Formula	Symmetry	Theory	Incompressibility [GPa]
tetragonal Ti-Ir-Au compound Ti$_{4}$Ir$_{3}$Au$_{2}$	I4/mmm	ML-r2SCAN	197